CsAuPuSe<sub>3</sub> (Cmcm) by ML-r2SCAN+rVV10 => electron effective mass 9.0 electron masses
Zn<sub>2</sub>Ge<sub>2</sub>AsP<sub>3</sub> (C2), O<sub>P</sub> center, in the growth that favours it most by ML-r2SCAN with HSE06 band edges (remark: further charges may be stable) => formation energy with Fermi level in mid gap 1.98 eV
Ti<sub>2</sub>GaSb<sub>3</sub> (P-4m2) by ML-r2SCAN => bulk modulus 98 GPa
Co<sub>4</sub>CuAu (C2/m), (310) surface plane by ML-RPBE => adsorption energy of S by RPBE -1.57 eV
ordered Sc<sub>0.25</sub>Ga<sub>0.75</sub>N (P3m1) by ML-r2SCAN => bulk modulus 181 GPa
ScHf<sub>5</sub>N<sub>4</sub> (C2/m) by ML-r2SCAN => plasma frequency 3.21 eV
Ni2Si on Cd2SeTe(110) by ML-r2SCAN => interface energy 1.47 J/m²
Li<sub>9</sub>Ti<sub>2</sub>Pd<sub>14</sub>Pb<sub>12</sub>Au (Pmm2) by ML-r2SCAN, quasi-harmonic to first order => mean linear thermal expansion at 300 K by r2SCAN 18.4 10⁻⁶/K
Na<sub>2</sub>Ta<sub>2</sub>N<sub>5</sub> (P6<sub>3</sub>mc) by ML-r2SCAN => shear modulus 45.8 GPa
Cu<sub>5</sub>FeSc<sub>6</sub>O<sub>13</sub> (P3m1) by ML-r2SCAN => bulk modulus 154 GPa
OsBeSi (R-3m) by ML-HSE06, on the structure from r2SCAN+D4 => electronic permittivity in HSE06 15.5
RbGd<sub>2</sub>AuSe<sub>4</sub> (Cmcm), (100) surface plane, from the bulk band edges by ML-r2SCAN+rVV10 => ionization energy 4.49 eV